According to ML-HSE06+SOC, the AlP0.5625As0.4375/Ge heterojunction, strained to AlAs0.1875P0.8125 (001) (remark: this method failed a lab check) has an electron barrier from the first layer into the second of 0.32 eV.